Estimates, from a fitted model

Columns: ML-estimated highest optical phonon frequency [cm⁻¹]; ML-estimated Young's modulus [GPa]; ML-estimated formation energy [eV/at.]; ML-estimated bulk modulus [GPa]; ML-estimated heat conductivity [W/(m K)]
Tl2LiSc0.93Cr0.07F6, 550 59 -3.01 47.3 1.00
Cd0.03Hg0.97Te, 140 37 -0.17 43.1 1.33
NClO, 1600 13 0.01 7.7 2.24
Na2Ni(MoO4)2, 920 70 -1.98 54 2.31
K2IrI6, 190 16 -0.83 14.4 0.68
KCaC2, 1700 35 -0.12 31.6 4.28
DyScTeO2, 550 100 -3.16 86 3.55
Bi(VO3)3, 990 77 -2.13 61 1.59
K2P3, 520 29 -0.52 20.3 1.91
EuGeClO3 [C2/m, no. 12], 780 90 -2.58 77 3.71
Ba(BH4)2 [Pbcn, no. 60], 2500 26 -0.38 20.8 3.09
Cu3O4, 630 110 -0.58 122 6.7
K5CuAsO5, 760 41 -1.63 33.8 0.96
Na2TaBi2P2, 410 42 -0.40 38.2 5.1
CuBr2O6, 930 39 -0.17 23.2 2.11
Rb2Ba3ScO8, 750 69 -2.41 61 0.86